Estimated by a model fitted to DFT

| Formula | Functional | Remark | Result |
|---|---|---|---|
| Cr(110) deposited on HfSiO4(100) | ML-estimated r2SCAN+rVV10 | this method failed a lab check: a work of adhesion's change between two substrates | work of interfacial separation per unit area 1.3 J m-2 |
| Fm-3m Pt(111) on Fd-3m HfW2(111) | ML-estimated r2SCAN+rVV10 | - | interface separation energy 6.33 J m-2 |
| SrRuO3(100)/V2AlC(0001) interface | ML-estimated r2SCAN+rVV10 | - | interface separation energy 3.65 J m-2 |
| Ba2NF(10-14)/LaInO3(001) interface | ML-estimated r2SCAN+rVV10 | - | interface separation energy 1.01 J m-2 |
| CoGa3(001)/NaBr(100) interface | ML-estimated r2SCAN+rVV10 | this method failed a lab check: work of separation | interface separation energy 0.39 J m-2 |
| Os(10-10)/ZrB12(100) interface | ML-estimated r2SCAN+rVV10 | - | interface separation energy 4.62 J m-2 |
| Im-3m Cr(111) on P63/mmc Sr(10-10) | ML-estimated r2SCAN+rVV10 | - | interface separation energy 1.95 J m-2 |
| Li(110) deposited on CoO-terminated PtCoO2(01−11) | ML-estimated r2SCAN+rVV10 | this method has passed no lab check, and failed one on pairs that react | work of interfacial separation per unit area 2.66 J m-2 |
| Sr(001) deposited on YOF(0001) | ML-estimated r2SCAN+rVV10 | this method failed a lab check: a work of adhesion's change between two substrates | work of interfacial separation per unit area 0.51 J m-2 |
| MoP(0001)/Pd3S(001) interface | ML-estimated r2SCAN+rVV10 | - | interface separation energy 3.71 J m-2 |
| Cmcm YGe(010) on I-42d AgInTe2(001) | ML-estimated r2SCAN+rVV10 | this method failed a lab check: work of separation | interface separation energy 1.31 J m-2 |
| LuS(100)/Mo3B2(100) interface | ML-estimated r2SCAN+rVV10 | - | interface separation energy 2.38 J m-2 |
| Er(0001)/rhombohedral MoS2(0001) interface | ML-estimated r2SCAN+rVV10 | this method failed a lab check: work of separation | interface separation energy 2.03 J m-2 |
| Fe2O3(10-11)/HoN(100) interface | ML-estimated r2SCAN+rVV10 | - | interface separation energy 1.87 J m-2 |
| tetragonal MoO2(100)/Cr3C(001) interface | ML-estimated r2SCAN+rVV10 | - | interface separation energy 3.41 J m-2 |
| Zr5Al3C(10-10)/CoAl(110) interface | ML-estimated r2SCAN+rVV10 | - | interface separation energy 3.66 J m-2 |
| I41md TaP(001) on P-3m1 Sc2C(0001) | ML-estimated r2SCAN+rVV10 | - | interface separation energy 3.22 J m-2 |
| tetragonal YSi2(001)/ThOSe(001) interface | ML-estimated r2SCAN+rVV10 | this method failed a lab check: work of separation | interface separation energy 0.83 J m-2 |
| Co3O4(100)/NaBr(100) interface | ML-estimated r2SCAN+rVV10 | - | interface separation energy 0.93 J m-2 |
| I41/a SrWO4(001) on P4/nmm SrTiN2(001) | ML-estimated r2SCAN+rVV10 | - | interface separation energy 0.84 J m-2 |
| HoTl(111)/CeO2(110) interface | ML-estimated r2SCAN+rVV10 | this method failed a lab check: work of separation | interface separation energy 2.26 J m-2 |
| P-62m Pt2Ge(10-10) on P21 Te2O5(10-1) | ML-estimated r2SCAN+rVV10 | this method failed a lab check: work of separation | interface separation energy 1.27 J m-2 |
| CaCd2P2(10-11)/monoclinic HfO2(10-1) interface | ML-estimated r2SCAN+rVV10 | - | interface separation energy 1.01 J m-2 |
| Nb3Pt(110)/Nb5Se4(110) interface | ML-estimated r2SCAN+rVV10 | - | interface separation energy 2.87 J m-2 |